Surrogate-model predictions

| formula | symmetry | system | functional | result |
|---|---|---|---|---|
| 4H-SiC | - | Cl dopant on a C site adjacent to a Sn dopant on a Si site | surrogate HSE | binding energy Eb for Cl_C• + Sn_Si× ⇌ (Cl_C–Sn_Si)• (isolated defects minus complex) 0.42 eV |
| zinc-blende InP | F-43m | Al on In's site next to interstitial H | surrogate HSE | binding energy Eb for neutral defects (isolated defects minus complex) 0.15 eV |
| diamond cubic Si | - | substitutional Pd adjacent to the Ni interstitial | ML-estimated HSE | binding energy Eb for Pd_Si• + Niᵢ× ⇌ (Pd_Si–Niᵢ)• (isolated defects minus complex) 0.41 eV |
| zincblende GaP | F4̄3m, No. 216 | Mo dopant on a Ga site adjacent to a vacancy on the Ga sublattice | ML-HSE | binding energy Eb for Mo_Ga× + V_Ga′′′ ⇌ (Mo_Ga–V_Ga)′′′ (isolated defects minus complex) 0.36 eV |